Surrogate-model predictions

* P-3m1 Zr5Te6(11-20) on I4/mcm KInTe2(110): ML-r²SCAN+rVV10 (remark: this method failed a lab check: work of separation) separation work 1.04 J m⁻²
* Sr3SiO(010) [Pnma] covered by TiRu(100) [Pm-3m]: ML-r²SCAN+rVV10 (remark: this method failed a lab check: work of separation) separation work 1.46 J m⁻²
* Cs2PtC2(11-20) [P-3m1] covered by Pt(111) [Fm-3m]: ML-r²SCAN+rVV10 (remark: this method failed a lab check: work of separation) separation work 1.46 J m⁻²
* KZnF3(100) [Pm-3m] covered by Sr3P4(100) [Fdd2]: ML-r²SCAN+rVV10 separation work 1.1 J m⁻²
* Pb3O4(100) [Pbam] covered by OsSi(100) [P213]: ML-r²SCAN+rVV10 separation work 2.32 J m⁻²
* Ga(010) coating on VSi-terminated V3Si(001): ML-r²SCAN+rVV10 (remark: this method has passed no lab check, and failed one on pairs that react) ideal work of separation (W_sep) 2.98 J m⁻²
* Bi(0001) [R-3m] covered by TiAl3(101) [I4/mmm]: ML-r²SCAN+rVV10 separation work 1.35 J m⁻²
* Cmcm Pd3S(110) on Pm-3m FeNi3(100): ML-r²SCAN+rVV10 separation work 3.73 J m⁻²
* R-3m Ti5Al2C3(0001) on Pm-3m RbAu(110): ML-r²SCAN+rVV10 (remark: this method failed a lab check: work of separation) separation work 1.67 J m⁻²
* Ti3Al(0001) [P63/mmc] covered by TiTc(111) [Pm-3m]: ML-r²SCAN+rVV10 separation work 4.76 J m⁻²
* TbMg(100) [Pm-3m] covered by MoGe2(100) [Pnma]: ML-r²SCAN+rVV10 separation work 3 J m⁻²
* CuBr(100) [F-43m] covered by Al2O3(0001) [R-3c]: ML-r²SCAN+rVV10 separation work 0.62 J m⁻²
* NdCd(110) [Pm-3m] covered by Pt2Ge(10-10) [P-62m]: ML-r²SCAN+rVV10 separation work 3.38 J m⁻²
* Pt3Sn(111) on AlN(10−10) (wurtzite structure): ML-r²SCAN+rVV10 (remark: this method failed its lab check) ideal work of separation (W_sep) 2.47 J m⁻²
* Fm-3m Pd(111) on P63/mmc Os(10-11): ML-r²SCAN+rVV10 separation work 5.32 J m⁻²
* I-42d AgGaTe2(101) on C2/m CuNbO3(110): ML-r²SCAN+rVV10 separation work 0.5 J m⁻²